Surrogate-model predictions

Task: estimate the ML-predicted HSE06 hybrid DFT result for vacancy-assisted diffusion of substitutional Cd on Ga sites in GaP (q = -4).
Answer: migration barrier 2.14 eV